Surrogate-model predictions

Crystal, Symmetry, Case, Method, Remark, Transition level below conduction band (0/-1) [eV]
zinc-blende ZnSe, F-43m, F in place of one Se atom next to substitutional Ta on the Zn sublattice, ML-predicted HSE06, shallow levels aren't counted, 0.02